Rough figures, taken from calculations and perturbed at random

approximate r2SCAN predicts that Ptᵢ diffusion in α-quartz SiO₂ (doubly positive) has an energy barrier for migration along [0 0 1] of 0.57 eV.

approximate HSE06 gives Siᵢ diffusion in zincblende ZnS (net charge +4) (remark: In r2SCAN a form with the displaced host atom further from the guest, or the host further rearranged, lies up to 0.5 eV below the lowest compact form) a 3D migration energy barrier Em of 2.8 eV.

approximate r2SCAN predicts that Brᵢ diffusion in α-quartz GeO₂ (singly negative) has an energy barrier for migration along [0 0 1] of 0.14 eV.

approximate r2SCAN predicts that Pdᵢ diffusion in ordered ferroelectric HfZrO₄ (doubly positive) has an energy barrier for migration along [1 0 0] of 2.2 eV.

approximate HSE06 predicts that Arᵢ diffusion in gallium antimonide GaSb (net charge 0) has a 3D migration energy barrier Em of 1.06 eV.

approximate r2SCAN predicts that Gaᵢ diffusion in aluminum arsenide AlAs (singly positive) has a 3D migration energy barrier Em of 1.49 eV.

approximate HSE06 predicts that Auᵢ diffusion in ordered crystalline InGaZnO₄ (singly positive) (remark: r2SCAN's barrier changed by +0.31 eV from the smaller supercell to the larger, so it may not be converged in the cell's size) has an energy barrier for migration along [0 1 0] of 1.34 eV.

approximate r2SCAN predicts that Brᵢ diffusion in 3C-SiC (singly positive) (remark: r2SCAN's barrier changed by -0.31 eV from the smaller supercell to the larger, so it may not be converged in the cell's size; In r2SCAN a form with the displaced host atom further from the guest, or the host further rearranged, lies up to 0.4 eV below the lowest compact form) has a 3D migration energy barrier Em of 1.22 eV.

approximate r2SCAN gives Ti migration by the vacancy mechanism in NiSi [Pnma] (orthorhombic, on Ni's site, paired with a vacancy of Ni) (remark: The lowest form has the vacancy as far from the guest as the definition allows, so they may repel, and be kept together only by the definition) an energy barrier for migration along [0 1 0] of 1.66 eV.

approximate r2SCAN predicts that Ruᵢ diffusion in hexagonal BN (singly positive, unpaired electrons: 1) (remark: If the spin changes on the way, to 3 unpaired electrons, the barrier in r2SCAN could be as low as 1.15 eV; If the spin changes on the way, to 3 unpaired electrons, the barrier in HSE06 could be as low as 1.23 eV) has a migration barrier in the (0 0 1) plane of 1.46 eV.

approximate r2SCAN gives Niᵢ diffusion in gallium arsenide GaAs (net charge 0) a 3D migration energy barrier Em of 0.6 eV.

approximate r2SCAN gives Ta migration by the interstitial mechanism in ZrSiO4 [I41/amd] (zircon-type, charge +5) an energy barrier for migration along [0 0 1] of 1.19 eV.

approximate HSE06 gives migration of the Sn(Ga)–V(Ga) pair in β-Ga₂O₃ (doubly negative) (remark: r2SCAN's barrier changed by -0.33 eV from the smaller supercell to the larger, so it may not be converged in the cell's size) an energy barrier for migration along [0 1 0] of 2.94 eV.

approximate r2SCAN predicts that Naᵢ diffusion in ordered zincblende SiGe (singly positive) has a 3D migration energy barrier Em of 0.99 eV.

approximate r2SCAN predicts that Zn migration by the vacancy mechanism in CaF2 [Fm-3m] (fluorite-type, on Ca's site, paired with a vacancy of Ca, charge -2) has a 3D migration energy barrier Em of 1.85 eV.

approximate r2SCAN gives Agᵢ diffusion in β-Si₃N₄ (singly positive) an energy barrier for migration along [0 0 1] of 0.72 eV.

approximate HSE06 gives Geᵢ diffusion in diamond-cubic C (net charge 0, unpaired electrons: 2) (remark: If the spin changes on the way, to 0 unpaired electrons, the barrier in r2SCAN could be as low as 7.22 eV, or lower if opposite spins part; If the spin changes on the way, to 0 unpaired electrons, the barrier in HSE06 could be as low as 7.20 eV, or lower if opposite spins part) a 3D migration energy barrier Em of 7.76 eV.